Output of a DFT surrogate for possibly hypothetical materials

Task: estimate the ML-r²SCAN+rVV10 with HSE06 band edges result for the Sb2Te3 (0001) [R-3m]/Bi2Te2S (0001) [R-3m] heterojunction.
Answer: barrier height for holes going from Sb2Te3 to Bi2Te2S 0.57 eV

Q: What does ML-r²SCAN+rVV10 with HSE06 band edges give for the Rb2S (111) [Fm-3m]/BiVO4 (010) [C2/c] heterojunction?
A: The barrier height for holes going from Rb2S to BiVO4 is 2.33 eV.

Task: estimate the ML-r²SCAN+rVV10 with HSE06 band edges result for the Xe (100) [Fm-3m]/Sb2Te2Se (0001) [R-3m] heterojunction.
Answer: barrier height for holes going from Xe to Sb2Te2Se -3.37 eV

Task: estimate the ML-r²SCAN+rVV10 with HSE06 band edges result for the BaTe (100) [Fm-3m]/Dy2O2Te (103) [I4/mmm] heterojunction (remark: 4f levels left out).
Answer: barrier height for holes going from BaTe to Dy2O2Te -0.34 eV